compound; theory; remark; ε(0)
amorphous Al47Ta39Hf14 oxide; ML-r2SCAN; a learned potential made the glass; 13.4
amorphous P72Ti28 oxide; ML-r2SCAN; a learned potential made the glass; 9.0